Machine-learning estimates, not calculations

We ran ML-predicted r2SCAN+rVV10 on the interface between Y (0001) and MoB (110) (remark: this method has passed no lab check, and failed one on pairs that react) and found that its interfacial work of separation is 3.45 J/m².

We ran ML-predicted r2SCAN+rVV10 on monoclinic MgV₂O₆ (001) on tetragonal CdAs₂ (110) and found that its interfacial work of separation is 0.73 J/m².

When P63/mmc Mg(0001) on C2/m CuAl(11-2) is calculated with ML-predicted r2SCAN+rVV10, the interfacial work of separation is 1.83 J/m².

When rhombohedral CuCrO₂ (01-12) on cubic NaCl (100) is calculated with ML-predicted r2SCAN+rVV10, the interfacial work of separation is 0.43 J/m².

We ran ML-predicted r2SCAN+rVV10 on cubic TbHg (110) on rhombohedral LaAlO₃ (01-12) (remark: this method failed a lab check: work of separation) and found that its interfacial work of separation is 1.84 J/m².

When cubic HfMo₂ (110) on hexagonal Os (10-10) is calculated with ML-predicted r2SCAN+rVV10, the interfacial work of separation is 5.68 J/m².

We ran ML-predicted r2SCAN+rVV10 on P63/mmc Hf(10-10) on Pnma BaBr2(101) (remark: this method failed a lab check: work of separation) and found that its interfacial work of separation is 1.03 J/m².

When cubic TbZn (110) on monoclinic ScNbO₄ (010) is calculated with ML-predicted r2SCAN+rVV10 (remark: this method failed a lab check: work of separation), the interfacial work of separation is 1.64 J/m².